Estimates for ideal, clean interfaces

estimated r²SCAN+rVV10 run on Fe3Si(100) (Fm-3m)/Pd7Se2(001) (P2_1/c) interface finished: work of separation (WoS) = 3.75 J/m2
estimated r²SCAN+rVV10 run on CuZn(110) on MoC(10−11) (tungsten carbide structure) (remark: this method has passed no lab check, and failed one on pairs that react) finished: interfacial cleavage energy = 2.88 J/m2
estimated r²SCAN+rVV10 run on R-3m Bi2Te2Se(0001) on P-3m1 Er2O2Se(01-11) finished: work of separation (WoS) = 0.29 J/m2
estimated r²SCAN+rVV10 run on Pm-3m AuZn(110) on I4/mmm ZrH2(101) finished: work of separation (WoS) = 2.09 J/m2
estimated r²SCAN+rVV10 run on molybdenum disilicide-type WSi2(001)–Sc(0001) interface (remark: this method has passed no lab check, and failed one on pairs that react) finished: interfacial cleavage energy = 3.97 J/m2
estimated r²SCAN+rVV10 run on TbHg(100) (Pm-3m)/Si(100) (Fd-3m) interface (remark: this method failed a lab check: work of separation) finished: work of separation (WoS) = 3.22 J/m2
estimated r²SCAN+rVV10 run on Ru2Si(010) (Pnma)/RbLaS2(10-14) (R-3m) interface (remark: this method failed a lab check: work of separation) finished: work of separation (WoS) = 1.29 J/m2
estimated r²SCAN+rVV10 run on Pm-3m BaSnO3(100) on F-43m CdTe(100) finished: work of separation (WoS) = 0.78 J/m2
estimated r²SCAN+rVV10 run on Au(100) (Fm-3m)/IrSi(101) (Pnma) interface finished: work of separation (WoS) = 2.72 J/m2
estimated r²SCAN+rVV10 run on Fddd Sc2Te3(001) on P-1 Te3SeO8(001) finished: work of separation (WoS) = 0.49 J/m2
estimated r²SCAN+rVV10 run on Pm-3m TbHg(100) on I41/amd NbBO4(110) (remark: this method failed a lab check: work of separation) finished: work of separation (WoS) = 2.68 J/m2
estimated r²SCAN+rVV10 run on Al2O3(100) (C2/m)/SiSe2(010) (Ibam) interface finished: work of separation (WoS) = 0.28 J/m2